formula; method; remark; φ_Bn [eV]
HfRu (110) (Pm-3m) contact on LaLuO3 (111) (Pnma); ML-r2SCAN+rVV10 with HSE06 band edges; this method failed a lab check; 2.66
Y2BiO2 (103) (I4/mmm) contact on HfSiO4 (110) (I41/amd); ML-r2SCAN+rVV10 with HSE06 band edges; this method failed a lab check; 2.09
TiGa3 (112) (I4/mmm) contact on ZrMo2O8 (001) (C2/c); ML-r2SCAN+rVV10 with HSE06 band edges; this method failed a lab check; 0.44
Fm-3m Au(110) on R-3m RbTmO2(10-14); ML-r2SCAN+rVV10 with HSE06 band edges; "this method failed a lab check; 4f levels left out"; 2.88
Pnma Ni2Si(101) on Fm-3m SrS(100); ML-r2SCAN+rVV10 with HSE06 band edges; this method failed a lab check; 1.07
CoGe (110) (C2/m) contact on SrSi6N8 (010) (Imm2); ML-r2SCAN+rVV10 with HSE06 band edges; this method failed a lab check; 2.57
Ru (10-10) (P63/mmc) contact on Rb2O (111) (Fm-3m), coincidence cell 3; ML-r2SCAN+rVV10 with HSE06 band edges; this method failed a lab check; 2.06
Er (10-10) (P63/mmc) contact on ZnS (110) (F-43m); ML-r2SCAN+rVV10 with HSE06 band edges; "this method failed a lab check; 4f levels left out"; 1.05
NdCd (100) (Pm-3m) contact on Bi2TeO6 (010) (Cmce); ML-r2SCAN+rVV10 with HSE06 band edges; "this method failed a lab check; 4f levels left out"; 0.16
Mo2C (101) (Pbcn) contact on GaF3 (01-12) (R-3c); ML-r2SCAN+rVV10 with HSE06 band edges; this method failed a lab check; 1.25
TiAl3 (001) (I4/mmm) contact on RbLaO2 (10-14) (R-3m); ML-r2SCAN+rVV10 with HSE06 band edges; this method failed a lab check; 0.82
ScAl3 (100) (Pm-3m) contact on Bi2TeO5 (100) (Aem2); ML-r2SCAN+rVV10 with HSE06 band edges; this method failed a lab check; 0.63
TiN (100) (Fm-3m) contact on CaNb2O6 (010) (Pbcn); ML-r2SCAN+rVV10 with HSE06 band edges; this method failed a lab check; 0.70
V3B4 (110) (Immm) contact on CaHCl (001) (P4/nmm), coincidence cell 2; ML-r2SCAN+rVV10 with HSE06 band edges; this method failed a lab check; 1.85
Pm-3m ScPt3(100) on Pnma CaSc2O4(001); ML-r2SCAN+rVV10 with HSE06 band edges; this method failed a lab check; 1.86
PtIn2 (111) (Fm-3m) contact on Ag2SeO4 (011) (Fddd); ML-r2SCAN+rVV10 with HSE06 band edges; this method failed a lab check; 0.26
NbAu2 (10-10) (P6/mmm) contact on SrCN2 (01-12) (R-3m); ML-r2SCAN+rVV10 with HSE06 band edges; this method failed a lab check; 1.16
Cr2AlC (0001) (P63/mmc) contact on BN (110) (F-43m); ML-r2SCAN+rVV10 with HSE06 band edges; this method failed a lab check; 3.14
NiSb2 (101) (Pnnm) contact on NaI (110) (Fm-3m); ML-r2SCAN+rVV10 with HSE06 band edges; this method failed a lab check; 2.52
Al (111) (Fm-3m) contact on NbRuSb (110) (F-43m); ML-r2SCAN+rVV10 with HSE06 band edges; this method failed a lab check; 0.26
TiN (100) (Fm-3m) contact on HfO2 (10-1) (P21/c); ML-r2SCAN+rVV10 with HSE06 band edges; this method failed a lab check; 1.45
CoAl (110) (Pm-3m) contact on AgAlS2 (101) (I-42d); ML-r2SCAN+rVV10 with HSE06 band edges; this method failed a lab check; 1.36
MoSi2 (001) (I4/mmm) contact on CaO2H2 (0001) (P-3m1); ML-r2SCAN+rVV10 with HSE06 band edges; this method failed a lab check; 3.85
P6/mmm YCu5(0001) on Fm-3m Cs2PtCl6(100), fit 2; ML-r2SCAN+rVV10 with HSE06 band edges; this method failed a lab check; 0.92
LaNi2 (100) (Fd-3m) contact on Ag3AsS4 (010) (Pmn21); ML-r2SCAN+rVV10 with HSE06 band edges; this method failed a lab check; 0.41
AuSn4 (010) (Ccce) contact on FeAs2 (010) (Pnnm); ML-r2SCAN+rVV10 with HSE06 band edges; this method failed a lab check; 0.45
CoPt (001) (P4/mmm) contact on Zr3GeO8 (001) (I-42m); ML-r2SCAN+rVV10 with HSE06 band edges; this method failed a lab check; 1.51
P63/mmc Hf(10-10) on F-43m AlAs(110); ML-r2SCAN+rVV10 with HSE06 band edges; this method failed a lab check; 0.69
Na (110) (Im-3m) contact on CaGa4O7 (100) (C2/c); ML-r2SCAN+rVV10 with HSE06 band edges; this method failed a lab check; 0.46
Ti2O (0001) (P-3m1) contact on WS2 (0001) (P63/mmc); ML-r2SCAN+rVV10 with HSE06 band edges; this method failed a lab check; 0.68
Ta2C (0001) (P-3m1) contact on La2Si2O7 (001) (P21/c); ML-r2SCAN+rVV10 with HSE06 band edges; this method failed a lab check; 2.73
Ni (111) (Fm-3m) contact on PbSe (100) (Fm-3m); ML-r2SCAN+rVV10 with HSE06 band edges; this method failed a lab check; -0.26